Surrogate-model predictions

Crystal, Theory, Remark, Result
C40 TaGe2 (10-10)/β-Mn-type Mo3Al2C (110) junction, surrogate r2SCAN+rVV10, -, work of separation (WoS) 3.7 J m⁻²
tetragonal Ca2ZnN2 (110)/rhombohedral MgCN2 (01-12) junction, surrogate r2SCAN+rVV10, -, work of separation (WoS) 0.66 J m⁻²
cubic V3Si (100)/cubic SrPd2 (111) junction, surrogate r2SCAN+rVV10, -, work of separation (WoS) 2.65 J m⁻²
tetragonal ZrAl3 (001)/L10 MnPt (101) junction, surrogate r2SCAN+rVV10, -, work of separation (WoS) 3.44 J m⁻²
film of RuAl (110) on Ni2Si (100), surrogate r2SCAN+rVV10, "this method has passed no lab check, and failed one on pairs that react", interfacial cleavage energy 3.77 J m⁻²
tetragonal Ag2BaGeS4 (100)/rhombohedral TlBiTe2 (0001) junction, surrogate r2SCAN+rVV10, -, work of separation (WoS) 0.31 J m⁻²
Fm-3m TaN(100) on Pmn21 Cu2ZnSiS4(110), surrogate r2SCAN+rVV10, this method failed a lab check: work of separation, work of separation (WoS) 1.02 J m⁻²
tetragonal MnGa (001)/fcc Ag (100) junction, surrogate r2SCAN+rVV10, -, work of separation (WoS) 2.63 J m⁻²
hexagonal Ho (10-11)/tetragonal Sr4P2O (001) junction, surrogate r2SCAN+rVV10, this method failed a lab check: work of separation, work of separation (WoS) 1.16 J m⁻²
hexagonal Ti5Si3 (0001)/rhombohedral GeSb2Te4 (0001) junction, surrogate r2SCAN+rVV10, this method failed a lab check: work of separation, work of separation (WoS) 2.13 J m⁻²
orthorhombic PbZrO3 (100)/tetragonal LaOCl (001) junction, surrogate r2SCAN+rVV10, -, work of separation (WoS) 0.61 J m⁻²
cubic AlAs (100)/rock-salt KF (100) junction, surrogate r2SCAN+rVV10, -, work of separation (WoS) 0.58 J m⁻²
Ccce AuSn4(010) on Pm-3m AuZn(100), surrogate r2SCAN+rVV10, -, work of separation (WoS) 1.74 J m⁻²
orthorhombic Te2SO7 (010)/rhombohedral RbLaS2 (10-14) junction, surrogate r2SCAN+rVV10, -, work of separation (WoS) 0.24 J m⁻²
cubic SrZrO3 (100)/rhombohedral Ba2BiSbO6 (01-12) junction, surrogate r2SCAN+rVV10, -, work of separation (WoS) 1.54 J m⁻²
tetragonal Nb3Si2 (110)/monoclinic Pt6Si5 (001) junction, surrogate r2SCAN+rVV10, -, work of separation (WoS) 4.03 J m⁻²
cubic BaNbO3 (110)/hexagonal Mg (0001) junction, surrogate r2SCAN+rVV10, -, work of separation (WoS) 0.94 J m⁻²
film of Ni (111) on Zr-ended ZrB2 (0001), surrogate r2SCAN+rVV10, "this method has passed no lab check, and failed one on pairs that react", interfacial cleavage energy 5.05 J m⁻²
monoclinic Ni3Sn4 (100)/orthorhombic Ir2Si (100) junction, surrogate r2SCAN+rVV10, -, work of separation (WoS) 3.87 J m⁻²
monoclinic LaNbO4 (22-1)/tetragonal BaS3 (101) junction, surrogate r2SCAN+rVV10, -, work of separation (WoS) 0.97 J m⁻²
B2 TiTc (111)/palmierite-type Ba3P2O8 (0001) junction, surrogate r2SCAN+rVV10, this method failed a lab check: work of separation, work of separation (WoS) 0.89 J m⁻²
Fm-3m Pt(100) on I-42d AgGaTe2(103), surrogate r2SCAN+rVV10, this method failed a lab check: work of separation, work of separation (WoS) 2.82 J m⁻²
hexagonal Nb2GaC (10-10)/tetragonal MgH2 (100) junction, surrogate r2SCAN+rVV10, this method failed a lab check: work of separation, work of separation (WoS) 1.28 J m⁻²
orthorhombic Nb2C (100)/chalcopyrite MgGeAs2 (001) junction, surrogate r2SCAN+rVV10, this method failed a lab check: work of separation, work of separation (WoS) 2.5 J m⁻²